Within ML-r2SCAN+rVV10, a Cr(110) coating on TaB(111) (CrB structure) (remark: this method failed a lab check) is found to have a separation work of 4.59 J/m2.

Pb(111) on PtCoO2(11−20) (delafossite structure) was studied in ML-r2SCAN+rVV10 (remark: this method failed a lab check), where its separation work equals 1.53 J/m2.

Within ML-r2SCAN+rVV10, a Ga(010) coating on HfC(001) (rock salt structure) (remark: this method failed a lab check) is found to have a separation work of 1.89 J/m2.

Bi(0001) on VC(110) (rock salt structure) was studied in ML-r2SCAN+rVV10 (remark: this method failed a lab check), where its separation work equals 1.52 J/m2.

Within ML-r2SCAN+rVV10, a Ca(001) coating on CaO(001) (rock salt structure) (remark: this method failed a lab check) is found to have a separation work of 0.52 J/m2.

Within ML-r2SCAN+rVV10, a Na(110) coating on Nb2O5(110) (B-type pentoxide structure) (remark: this method failed a lab check) is found to have a separation work of 1.36 J/m2.

a Rh(111) coating on Li2SiO3(100) (lithium metasilicate structure) was studied in ML-r2SCAN+rVV10 (remark: this method failed a lab check), where its separation work equals 0.64 J/m2.

a Ca(111) coating on LaScO3(100) (orthorhombic perovskite structure) was studied in ML-r2SCAN+rVV10 (remark: this method failed a lab check), where its separation work equals 1.20 J/m2.

Within ML-r2SCAN+rVV10, a Hf(0001) coating on B-terminated Mo2B(001) (CuAl2 structure) (remark: this method failed a lab check) is found to have a separation work of 4.96 J/m2.

Within ML-r2SCAN+rVV10, a CuPd(110) coating on MoO2(100) (tugarinovite structure) (remark: this method failed a lab check) is found to have a separation work of 1.60 J/m2.

an Ir(111) coating on Si3N4(0001) (β-silicon nitride structure) was studied in ML-r2SCAN+rVV10 (remark: this method failed a lab check), where its separation work equals 2.05 J/m2.

Fe(110) on TaN(10−10) (tungsten carbide structure) was studied in ML-r2SCAN+rVV10 (remark: this method failed a lab check), where its separation work equals 3.22 J/m2.

Within ML-r2SCAN+rVV10, Co(0001) on Ga2O3(100) (β-gallia structure) (remark: this method failed a lab check) is found to have a separation work of 0.98 J/m2.

an Al(001) coating on LiTaO3(11−20) (lithium niobate structure) was studied in ML-r2SCAN+rVV10 (remark: this method failed a lab check), where its separation work equals 1.26 J/m2.

Within ML-r2SCAN+rVV10, a W(110) coating on YAlO3(001) (orthorhombic perovskite structure) (remark: this method failed a lab check) is found to have a separation work of 2.00 J/m2.

Within ML-r2SCAN+rVV10, a Ta(110) coating on LaInO3(001) (orthorhombic perovskite structure) (remark: this method failed a lab check) is found to have a separation work of 3.34 J/m2.

a Mg(0001) coating on YF3(111) (β-YF3 structure) was studied in ML-r2SCAN+rVV10 (remark: this method failed a lab check), where its separation work equals 0.53 J/m2.

Within ML-r2SCAN+rVV10, Ru(0001) on ScPO4(100) (zircon structure) (remark: this method failed a lab check) is found to have a separation work of 0.92 J/m2.

a Pd(111) coating on YSi(010) (CrB structure) was studied in ML-r2SCAN+rVV10 (remark: this method failed a lab check), where its separation work equals 3.68 J/m2.

Within ML-r2SCAN+rVV10, a Zn(0001) coating on Pt-terminated PtCoO2(0001) (delafossite structure) (remark: this method failed a lab check) is found to have a separation work of 4.14 J/m2.

Within ML-r2SCAN+rVV10, a Sn(100) coating on Pt2Si(101) (ThH2 structure) (remark: this method failed a lab check) is found to have a separation work of 1.93 J/m2.

Within ML-r2SCAN+rVV10, a Rh(001) coating on MgSiN2(100) (β-NaFeO2 structure) (remark: this method failed a lab check) is found to have a separation work of 2.82 J/m2.

a Cr(110) coating on MoSi2(110) (molybdenum disilicide structure) was studied in ML-r2SCAN+rVV10 (remark: this method failed a lab check), where its separation work equals 4.38 J/m2.

a Co(0001) coating on Al-terminated Ta2AlC(0001) (211 MAX structure) was studied in ML-r2SCAN+rVV10 (remark: this method failed a lab check), where its separation work equals 4.13 J/m2.